Machine-learning estimates, not calculations

I4/mmm In(110) on Cmcm CaTi2O4(021) was studied in estimated r2SCAN+rVV10, where its ideal work of separation (W_sep) equals 2 J/m2.

I4/mcm Ta2Si(101) on Pmn21 AgCu2PS4(010) was studied in estimated r2SCAN+rVV10 (remark: this method failed a lab check: work of separation), where its ideal work of separation (W_sep) equals 2.48 J/m2.

Within estimated r2SCAN+rVV10, P6/mmm LaCu2(0001) on Pm-3n Nb3Ge(111) is found to have an ideal work of separation (W_sep) of 3.89 J/m2.

P63/mmc Os(0001) on P4/nmm LaCuOSe(101) was studied in estimated r2SCAN+rVV10 (remark: this method failed a lab check: work of separation), where its ideal work of separation (W_sep) equals 1.96 J/m2.

Within estimated r2SCAN+rVV10, cubic NaCl(110)/rhombohedral BiAlO₃(112̄0) is found to have an ideal work of separation (W_sep) of 1 J/m2.

Within estimated r2SCAN+rVV10, tetragonal Ta₂B(001)/WC-type ZrTe(101̄0) is found to have an ideal work of separation (W_sep) of 1.92 J/m2.

hexagonal Pt₂Ge(101̄0)/η′-Cu₆Sn₅(100) was studied in estimated r2SCAN+rVV10, where its ideal work of separation (W_sep) equals 2.45 J/m2.

Within estimated r2SCAN+rVV10, P63/mmc Mg(10-11) on Cmcm ScSi(001) is found to have an ideal work of separation (W_sep) of 1.62 J/m2.

Within estimated r2SCAN+rVV10, rhombohedral Bi(011̄5)/hexagonal BN(0001) (remark: this method failed a lab check: work of separation) is found to have an ideal work of separation (W_sep) of 0.27 J/m2.

P63/mmc Os(10-10) on C2/m Nb2Se(001) was studied in estimated r2SCAN+rVV10, where its ideal work of separation (W_sep) equals 2.72 J/m2.

orthorhombic AuSn₄(010)/cubic ZrMo₂(111) was studied in estimated r2SCAN+rVV10, where its ideal work of separation (W_sep) equals 3.56 J/m2.

Within estimated r2SCAN+rVV10, the La₂O₃(0001)/Ba(110) interface (remark: this method failed a lab check: a work of adhesion's change between two substrates) is found to have a separation work of 0.77 J/m2.

the KBr(110)/V(110) interface was studied in estimated r2SCAN+rVV10 (remark: this method failed a lab check: a work of adhesion's change between two substrates), where its separation work equals 0.56 J/m2.

Within estimated r2SCAN+rVV10, C49 ZrSi₂(021)/cubic HfRu(111) is found to have an ideal work of separation (W_sep) of 4.65 J/m2.

Within estimated r2SCAN+rVV10, hexagonal YB₂(112̄0)/tetragonal Ti₂N(111) is found to have an ideal work of separation (W_sep) of 3.11 J/m2.

fcc Al(100)/tetragonal Ba₃In₂O₆(001) was studied in estimated r2SCAN+rVV10 (remark: this method failed a lab check: work of separation), where its ideal work of separation (W_sep) equals 1.32 J/m2.

Within estimated r2SCAN+rVV10, cubic NiAl(111)/orthorhombic IrGe(011) is found to have an ideal work of separation (W_sep) of 3.16 J/m2.

Within estimated r2SCAN+rVV10, the Si-terminated Ti₃SiC₂(0001)/CuAu(101) interface (remark: this method has passed no lab check, and failed one on pairs that react) is found to have a separation work of 2.54 J/m2.

Within estimated r2SCAN+rVV10, tetragonal Nb₅Ge₃(110)/orthorhombic Cs₂P₃(001) (remark: this method failed a lab check: work of separation) is found to have an ideal work of separation (W_sep) of 0.42 J/m2.

Within estimated r2SCAN+rVV10, P4/mmm FeNi(100) on P42/mnm TaO2(100) is found to have an ideal work of separation (W_sep) of 1.92 J/m2.

tetragonal CuAl₂(110)/tetragonal Fe₂B(101) was studied in estimated r2SCAN+rVV10, where its ideal work of separation (W_sep) equals 3.27 J/m2.

Within estimated r2SCAN+rVV10, γ′-Cu₃Al(100)/CrB-type TaB(001) is found to have an ideal work of separation (W_sep) of 3.79 J/m2.

R32 Ni3Se2(11-20) on F-43m InP(110) was studied in estimated r2SCAN+rVV10 (remark: this method failed a lab check: work of separation), where its ideal work of separation (W_sep) equals 2.26 J/m2.

R-3m PdCoO2(0001) on Pm-3m YbPd(111) was studied in estimated r2SCAN+rVV10, where its ideal work of separation (W_sep) equals 4.04 J/m2.

Within estimated r2SCAN+rVV10, hexagonal Zn(0001)/tetragonal Zr₂Si(101) is found to have an ideal work of separation (W_sep) of 2.69 J/m2.

orthorhombic AuSn₄(010)/fcc Ni(100) was studied in estimated r2SCAN+rVV10, where its ideal work of separation (W_sep) equals 2.91 J/m2.

Within estimated r2SCAN+rVV10, δ-NbN(100)/monoclinic NdSe₂(100) (remark: this method failed a lab check: work of separation) is found to have an ideal work of separation (W_sep) of 1.21 J/m2.

Within estimated r2SCAN+rVV10, Ba(110) on LaOCl(001) (matlockite structure) (remark: this method failed a lab check: a work of adhesion's change between two substrates) is found to have a separation work of 0.47 J/m2.

cubic TaC(100)/tetragonal Nb₅Si₃(100) was studied in estimated r2SCAN+rVV10, where its ideal work of separation (W_sep) equals 3.04 J/m2.

Pbcn Mo2C(010) on P3121 AlPO4(10-10) was studied in estimated r2SCAN+rVV10 (remark: this method failed a lab check: work of separation), where its ideal work of separation (W_sep) equals 1.5 J/m2.

Within estimated r2SCAN+rVV10, WC-type MoP(101̄0)/orthorhombic Y₃Ge₄(001) is found to have an ideal work of separation (W_sep) of 2.07 J/m2.

Within estimated r2SCAN+rVV10, Pnma NiSi(011) on Pna21 MgGeN2(100) (remark: this method failed a lab check: work of separation) is found to have an ideal work of separation (W_sep) of 3.01 J/m2.